Surrogate-model predictions for possibly hypothetical materials:

Ge (germanium) (R-3m, no. 166), V_Ge migration, path: the easiest
functional: ML-r2SCAN+rVV10 on a learned potential's paths
migration energy: 0.29 eV

Ta2MnSi (Fm-3m, no. 225), (110) face
functional: ML-RPBE
DFT (RPBE) adsorption energy for O*: -2.06 eV

AgNpSe2 (P-3m1, no. 164), Se_i diffusion, path: the easiest
functional: ML-r2SCAN+rVV10 on a learned potential's paths
migration energy: 0.32 eV

amorphous Si23Sr11.5Ta3.8O50.5N11.1
functional: ML-r2SCAN
remark: a learned potential made the glass
energy of formation per atom: -2.69 eV/atom

PdSb2F12 (palladium hexafluoroantimonate) (P-1, no. 2)
functional: ML-r2SCAN+rVV10
E_form: -2.25 eV/atom

Li3ScS12 (R32, no. 155)
functional: ML-r2SCAN+rVV10
estimated energy band gap: 1.69 eV

amorphous silicon-selenium-sulfur (30 at.% Si, 37 at.% Se and 33 at.% S)
functional: ML-r2SCAN+D3
remark: a learned potential made the glass
energy of formation per atom: -0.46 eV/atom

GeO2 (germanium(IV) oxide) (P42/mnm, no. 136), arsenic replacing germanium
functional: ML-r2SCAN with HSE06 band edges
remark: further charges may be stable
ε(1+/0) − Ev: 3.58 eV

Zr3Pt2Ge3 (Cmcm, no. 63), neutral platinum monovacancy, Pt-rich
functional: ML-r2SCAN
energy of formation: 2.36 eV

Sc2Tc3O5 (P-6m2, no. 187), (20-21) face
functional: ML-r2SCAN+rVV10
specific surface energy: 1.71 J m-2

YPt6Zn (P4/mmm, no. 123)
functional: ML-r2SCAN
E_form: -0.70 eV/atom

CaTaCd4In3Te9 (C2/c), interstitial Cd
functional: ML-r2SCAN+rVV10 with HSE06 band edges
remark: further charges may be stable
ε(1+/0) − Ev: 0.70 eV

Sc2VC2 (P-3m1, no. 164), (0001) face
functional: ML-r2SCAN
specific surface energy: 1.13 J m-2

HfLa gate electrode on amorphous HfO2
functional: ML-r2SCAN
remark: a learned potential made the glass; this method failed a lab check
Φm,eff: 3.30 eV

CuPtTe2 (P-3m1, no. 164)
functional: ML-r2SCAN
Drude plasma frequency: 5.79 eV

ZrNbTe3Pb3Se16 (P2, no. 3)
functional: ML-r2SCAN+rVV10
E_form: -0.47 eV/atom

amorphous Mg57Ga27Ge16 oxide
functional: ML-r2SCAN
remark: a learned potential made the glass
total dielectric constant (electronic + ionic): 10.4

Ac3Cd4 (Cmcm, no. 63), (021) face
functional: ML-r2SCAN+rVV10
specific surface energy: 0.92 J m-2

Cu3Au(111) on top of ZrSiO4(101)
functional: ML-r2SCAN+rVV10
remark: this method failed a lab check
separation work: 1.03 J m-2

Pb5S2I6 (C2/m, no. 12)
functional: ML-r2SCAN+rVV10
bulk modulus: 20.4 GPa

amorphous Zr13.5Al8.8Nb6.1Si5.4O66.2
functional: ML-r2SCAN with HSE06's shift
remark: a learned potential made the glass; this method failed a lab check
estimated band gap energy by the Tauc method: 4.58 eV

AuIn2(111) contact to single-layer ZrNCl
functional: ML-r2SCAN+rVV10 with HSE06 band edges
remark: this method failed a lab check
barrier height ΦBn: 0.16 eV

Hg2GaSbO6 (I4/m)
functional: ML-r2SCAN
average linear thermal expansion coefficient at 300 K: 8.5 ×10⁻⁶ K⁻¹

Ba5O2 (C2/m, no. 12)
functional: ML-PBEsol
bulk modulus: 12.1 GPa

KInSO4 (P21/c, no. 14)
functional: ML-r2SCAN
average electron effective mass: 1.02 mₑ

amorphous Sb45Si17S33Se5
functional: ML-r2SCAN+rVV10
remark: a learned potential made the glass
ΔE_form: -0.25 eV/atom

Mg2HgO3 (P21/m, no. 11)
functional: ML-HSE06, on the structure from r2SCAN+U
optical dielectric constant: 4.12

amorphous Ge27.6Ta2.6Nb2.3O67.5
functional: ML-r2SCAN+rVV10
remark: a learned potential made the glass
Young's modulus: 47.9 GPa

β-Al1.25Ga0.75O3/β-Al0.75In0.25GaO3 on β-Al0.5Ga1.5O3(−201)
functional: an ML model of a dielectric-dependent hybrid + spin-orbit coupling
remark: this method failed a lab check
conduction band offset of β-Al0.75In0.25GaO3 with respect to β-Al1.25Ga0.75O3: -0.55 eV

Ce4Rh4Ge3 (P4/mmm, no. 123)
functional: ML-HSE06
estimated energy band gap: 0.00 eV

amorphous cobalt-nickel-boron (53 at.% Co, 31 at.% Ni and 16 at.% B)
functional: ML-r2SCAN
remark: a learned potential made the glass; the modulus is about 15% above a fully relaxed glass's
Young's modulus: 152 GPa

Sn3Te3Se (P21/m, no. 11)
functional: ML-r2SCAN
intrinsic resistivity at 300 K: 102 μΩ-cm